These calculated values have been blurred a little, so none is exact.

Entry for the nitrogen-tin pair (NO–SnIn) in c-diindium trioxide: approximate DFT (r2SCAN) (0/1+) defect level above the top of the valence band = about 0.6 eV.
For the (1−/0) defect level above the top of the valence band of Au on Si's site next to C on Si's site in diamond cubic Si (Fd-3m), approximate DFT (r2SCAN) yields 0.47 eV.
For the aluminum-gallium pair (AlZr–GaZr) in monoclinic zirconium(IV) oxide, the (2−/0) defect level above the top of the valence band expected from approximate hybrid DFT (HSE06) is 1.07 eV.
For the scandium-copper pair (Sc_Hf–Cuᵢ) in monoclinic hafnium(IV) oxide (P2₁/c), the (2−/0) defect level above the top of the valence band at the approximate DFT (r2SCAN) level of theory is about 4.5 eV.
Entry for the aluminum-nitrogen pair (AlSi–NO) in hafnium(IV) silicate (I4₁/amd) (remark: the host may rearrange around Al_Si–N_O(+2)): approximate hybrid DFT (HSE06) (1−/2+) defect level above the top of the valence band = 2.63 eV.
